Surrogate-model predictions

compound & method & remark & work of separation [J/m²] \\
\hline
tetragonal Nb$_{5}$Ge$_{3}$ (101)/rhombohedral PdCoO$_{2}$ (0001) stack & surrogate r2SCAN+rVV10 & - & 4.98 \\
cubic InP (100)/monoclinic Gd$_{3}$BiO$_{3}$ (100) stack & surrogate r2SCAN+rVV10 & - & 1.06 \\
tetragonal Rb$_{2}$CaH$_{4}$ (001)/tetragonal InGaSb$_{2}$ (100) [zincblende (110)] stack & surrogate r2SCAN+rVV10 & - & 0.25 \\
cubic LiZn (111)/WC-type ZrTe (11$\bar{2}$0) stack & surrogate r2SCAN+rVV10 & - & 1.2 \\
P3112 V6C5(0001) on R-3 BaSnF6(11-20) & surrogate r2SCAN+rVV10 & this method failed a lab check: work of separation & 1.2 \\
cubic YB$_{12}$ (111)/hexagonal SrPd$_{5}$ (10$\bar{1}$0) stack & surrogate r2SCAN+rVV10 & - & 3.63 \\
fcc Pb (111)/monoclinic ZnV$_{2}$O$_{6}$ (10$\bar{1}$) stack & surrogate r2SCAN+rVV10 & this method failed a lab check: work of separation & 0.54 \\
orthorhombic IrGe (011)/rhombohedral PdCoO$_{2}$ (0001) stack & surrogate r2SCAN+rVV10 & - & 3.95 \\
hexagonal NiSb (10$\bar{1}$1)/trigonal TiTe$_{2}$ (0001) stack & surrogate r2SCAN+rVV10 & - & 1.03 \\
hexagonal Be (0001)/hexagonal C (0001) stack & surrogate r2SCAN+rVV10 & - & 0.43 \\
NiAl (110)/monoclinic tungsten trioxide-type WO$_{3}$ (010) & surrogate r2SCAN+rVV10 & this method failed a lab check: a work of adhesion's change between two substrates & 1.26 \\
fcc Au (110)/Mn5Si3-type Y$_{5}$Si$_{3}$ (0001) stack & surrogate r2SCAN+rVV10 & - & 3.76 \\
tetragonal Pt$_{3}$Ge (101)/trigonal Tm$_{2}$O$_{2}$S (0001) stack & surrogate r2SCAN+rVV10 & this method failed a lab check: work of separation & 1.35 \\
Rh (001)/ruthenium diboride-type OsB$_{2}$ (110) & surrogate r2SCAN+rVV10 & this method has passed no lab check, and failed one on pairs that react & 4.81 \\
hexagonal ZrB$_{2}$ (10$\bar{1}$1)/rhombohedral CdCN$_{2}$ (01$\bar{1}$2) stack & surrogate r2SCAN+rVV10 & this method failed a lab check: work of separation & 1.56 \\
α-Po (100)/hexagonal BN (0001) stack & surrogate r2SCAN+rVV10 & this method failed a lab check: work of separation & 0.42 \\
Pm-3m NbO(100) on Fm-3m MgS(100) & surrogate r2SCAN+rVV10 & this method failed a lab check: work of separation & 0.99 \\
SiO$_{2}$ (101) [P4$_{1}$2$_{1}$2]/trigonal HfSe$_{2}$ (0001) stack & surrogate r2SCAN+rVV10 & - & 1.15 \\
trigonal CaMg$_{2}$Bi$_{2}$ (0001)/apatite Ca$_{5}$P$_{3}$O$_{12}$F (0001) stack & surrogate r2SCAN+rVV10 & - & 0.95 \\
fcc Cu (111)/tetragonal MoSi$_{2}$ (110) stack & surrogate r2SCAN+rVV10 & - & 3.61 \\
trigonal Er$_{2}$O$_{2}$Se (0001)/tetragonal Rb$_{2}$CaH$_{4}$ (001) stack & surrogate r2SCAN+rVV10 & - & 0.26 \\
hexagonal Hf (0001)/hexagonal WC (11$\bar{2}$0) stack & surrogate r2SCAN+rVV10 & - & 4.97 \\
orthorhombic ScSi (010)/tetragonal TiH$_{2}$ (101) stack & surrogate r2SCAN+rVV10 & - & 1.68 \\
rhombohedral TlErS$_{2}$ (0001)/monoclinic In$_{6}$S$_{7}$ (101) stack & surrogate r2SCAN+rVV10 & - & 0.3 \\